Surrogate-model predictions

[surrogate r²SCAN+rVV10] triclinic Nb₂Se₉ (001) covered by fcc Cu (110) (remark: this method failed a lab check: work of separation): work of separation = 1.4 J/m²
[surrogate r²SCAN+rVV10] cubic SrTl (110) covered by cubic Pd₃Sn (100): work of separation = 2.7 J/m²
[surrogate r²SCAN+rVV10] I41/a CaZnF4(001) on I4/mmm Ca2ZnN2(001): work of separation = 0.9 J/m²
[surrogate r²SCAN+rVV10] Os (0001) on top of TiB (210) (remark: this method has passed no lab check, and failed one on pairs that react): work of separation = 5.8 J/m²
[surrogate r²SCAN+rVV10] orthorhombic YCuS₂ (001) covered by tetragonal Ga₂Te₅ (100): work of separation = 0.3 J/m²
[surrogate r²SCAN+rVV10] cubic LaB₆ (111) covered by body-centered cubic Mo (111): work of separation = 2.9 J/m²
[surrogate r²SCAN+rVV10] trigonal Cs₂PtC₂ (11-20) covered by C-type Lu₂Si₂O₇ (110): work of separation = 0.6 J/m²
[surrogate r²SCAN+rVV10] Re (0001) on top of YVO₄ (110) (remark: this method failed a lab check: a work of adhesion's change between two substrates): work of separation = 1.1 J/m²
[surrogate r²SCAN+rVV10] orthorhombic Cu₂GeTe₃ (121) covered by orthorhombic Hf₃AlN (001): work of separation = 2.3 J/m²
[surrogate r²SCAN+rVV10] P-AuBr (001) covered by cubic BaS (100): work of separation = 0.2 J/m²
[surrogate r²SCAN+rVV10] hexagonal Sr (10-10) covered by rhombohedral Zr₃O (10-11): work of separation = 1.5 J/m²
[surrogate r²SCAN+rVV10] cubic SrF₂ (110) covered by tetragonal Ta₂Ni (101) (remark: this method failed a lab check: work of separation): work of separation = 0.9 J/m²
[surrogate r²SCAN+rVV10] Fm-3m ScSb(100) on Fm-3m ScN(100) (remark: this method failed a lab check: work of separation): work of separation = 0.8 J/m²
[surrogate r²SCAN+rVV10] Pm-3m K3AuO(110) on P-3m1 MgI2(0001): work of separation = 0.2 J/m²
[surrogate r²SCAN+rVV10] monoclinic ZnV₂O₆ (10-1) covered by monoclinic Nb₂Se (100) (remark: this method failed a lab check: work of separation): work of separation = 2.4 J/m²
[surrogate r²SCAN+rVV10] SnSe (010) [Cmcm] covered by orthorhombic Cr₃C₂ (001) (remark: this method failed a lab check: work of separation): work of separation = 1.9 J/m²